Estimated by a model fitted to DFT

β-Si3N4 (P63/m), Y on Si's site next to interstitial Fe by ML-HSE06 -> binding energy (positive if they attract) (between neutral defects) 3.38 eV
zircon (ZrSiO4), Zn–As complex (Zn_Si–As_O) by ML-predicted HSE06 -> binding energy (positive if they attract) (As_O(-1) + Zn_Si(-2) → As_O–Zn_Si(-3)) -0.7 eV
diamond-cubic Ge, O–Be complex (O_i–Be_i) by ML-HSE06 -> binding energy (positive if they attract) (Fermi level at the valence band's top) 0.58 eV
zinc blende InP (F-43m, cubic), H–Ga complex (H_i–Ga_In) by ML-estimated HSE06 -> binding energy (positive if they attract) (Ga_In(0) + H_i(-1) → Ga_In–H_i(-1)) 0.22 eV